Estimates, from a fitted model

Columns: ML-estimated thermal conductivity [W/(cm K)]; ML-estimated formation enthalpy [eV atom⁻¹]; ML-estimated mean atomic volume [Å³/atom]; ML-estimated Debye θ [K]; ML-estimated highest zone-centre phonon frequency [cm-1]
Al₇Cd₃PSe₁₆ | 0.012 -0.9 25 237 440
Ca₂.₈₅₈Pd₀.₁Mn₀.₀₀₃Fe₀.₀₉₉Al₁.₉₄Si₃O₁₂ | 0.067 -3.4 10.4 795 1000
BaLa₂PdO₅ | 0.021 -3.0 15.5 339 670
Mn₃Ge₂Te₆ | 0.016 -0.34 28 156 270
Na₇Al₁₃ (No. 166) | 0.34 -0.04 21 409 340
YbMg2N2 | 0.077 -1.2 13.0 529 510
Al₂Sn₂S₇ | 0.015 -0.8 24 250 490
CsGdSe2 | 0.014 -2.0 33 195 180
Cu₃PS₃.₆Se₀.₄ | 0.016 -0.35 17.9 328 510
AlSi₃AgO₈ (No. 2) | 0.021 -2.9 13.5 454 1200
Te0.39Ti0.61NiAs | 0.059 -0.60 16.2 311 320
Ta₂ZnSe₆ | 0.024 -0.8 23 188 260
LiGaCu₄ | 0.8 -0.17 12.6 316 340
Ti₀.₈₁Y₀.₁₉O₁.₉₂₆ | 0.020 -3.4 11.0 598 840
TbZrO | 0.12 -2.2 17.6 330 400
Hf₃Bi₄Pt₃ | 0.019 -0.70 22 200 190
La₃GaCuS₇ | 0.011 -1.9 23 289 410
Eu₂Yb₂Lu₂Si₆O₂₁ | 0.043 -3.5 12.8 454 1100
CoPdPb | 0.12 -0.05 16.3 193 210
NdTlSe2 | 0.011 -1.5 30 178 150
Pr₃AlTl₂WO₁₂ | 0.013 -2.7 13.4 356 800
Ba₂PrInTe₅ | 0.0056 -1.5 36 169 190
Ti₀.₀₁Zr₀.₉₉CoSb | 0.17 -0.79 18.6 393 250
Tl₉InTe₆ | 0.0038 -0.31 32 112 140
Ag₃PSn₃ (No. 62) | 0.18 -0.04 22 180 250
Ge2Al | 0.31 -0.05 19.4 320 310
La₃Fe₅O₁₂ | 0.043 -2.6 12.9 460 730
La₅Sc₃O₁₂ | 0.034 -3.9 14.2 475 650
Ag₂SiS₃ | 0.0027 -0.49 21 221 580
In₃CuP₃ (No. 26) | 0.035 -0.27 23 284 350
CdSn | 0.63 -0.01 25 132 110
BaBeS₂ | 0.023 -1.8 22 325 610